Machine-learning estimates, not calculations

Formula, Theory, Remark, Work of separation per unit area [J/m²]
defect chalcopyrite ZnAl₂Te₄ (100)/cubic AlSb (100), ML-estimated r²SCAN+rVV10, -, 1.12
cubic Laves phase HfMo₂ (111)/cubic LaZn (110), ML-estimated r²SCAN+rVV10, -, 3.44
cubic YbHg (110)/monoclinic HgCdO₂ (010), ML-estimated r²SCAN+rVV10, this method failed a lab check: work of separation, 2.57
cubic HfW₂ (110)/orthorhombic LaGaO₃ (100), ML-estimated r²SCAN+rVV10, this method failed a lab check: work of separation, 3.17
tetragonal HfH₂ (101)/orthorhombic TiGe₂ (111), ML-estimated r²SCAN+rVV10, -, 2.03
hexagonal Y₅Ge₃ (101̄0)/cubic GaSb (110), ML-estimated r²SCAN+rVV10, this method failed a lab check: work of separation, 1.94
Pnma IrGe(101) on Fd-3m LuRh2(111), ML-estimated r²SCAN+rVV10, -, 3.68
cubic LiBr (100)/perovskite CaSnO₃ (100), ML-estimated r²SCAN+rVV10, -, 0.65
orthorhombic ZrGe₂ (001)/trigonal Sb₂Te (0001), ML-estimated r²SCAN+rVV10, -, 0.74
tetragonal NbAs (001)/SiO₂ (100) (P4₁2₁2), ML-estimated r²SCAN+rVV10, this method failed a lab check: work of separation, 3.26
cubic Ca (110)/β-Mo₂N (001), ML-estimated r²SCAN+rVV10, -, 1.83
P4/mbm Ta3B2(100) on P63/mmc CuS(0001), ML-estimated r²SCAN+rVV10, -, 4.09
Pm-3m CuAu3(110) on P63/mmc PtSb(10-10), ML-estimated r²SCAN+rVV10, -, 2.12
orthorhombic Pd₂B (110)/cubic NiMnSb (111), ML-estimated r²SCAN+rVV10, -, 3.08
cubic La (100)/413 MAX phase AlTi₄N₃ (0001), ML-estimated r²SCAN+rVV10, -, 2.64
cubic PtAl (111)/orthorhombic BaZnOS (110), ML-estimated r²SCAN+rVV10, this method failed a lab check: work of separation, 1.84
tetragonal Nb₃Si₂ (100)/hexagonal Tc (101̄0), ML-estimated r²SCAN+rVV10, -, 4.57
I41md NbP(001) on Pnma SrY2O4(001), ML-estimated r²SCAN+rVV10, this method failed a lab check: work of separation, 2.32
monoclinic Nb₂Se₃ (101̄)/orthorhombic antiperovskite Ca₃AsN (100), ML-estimated r²SCAN+rVV10, this method failed a lab check: work of separation, 0.82
hexagonal C (0001)/hexagonal WSe₂ (0001), ML-estimated r²SCAN+rVV10, this method failed a lab check: work of separation, 0.34
L12 ScRh₃ (100)/orthorhombic SrBi₂Ta₂O₉ (100), ML-estimated r²SCAN+rVV10, this method failed a lab check: work of separation, 2.89
cubic Laves phase ZrW₂ (111)/rhombohedral InSe (0001), ML-estimated r²SCAN+rVV10, this method failed a lab check: work of separation, 2.25
cubic SrPd₂ (111)/cubic BaNbO₃ (100), ML-estimated r²SCAN+rVV10, -, 1.42
P4/nmm ZrSiS(001) on I4/mmm K2MgH4(001), ML-estimated r²SCAN+rVV10, this method failed a lab check: work of separation, 0.32